tetragonal silver copper chloride AgCu3Cl4 [I-42m] / ML-r2SCAN / estimated band gap E_g: 0.79 eV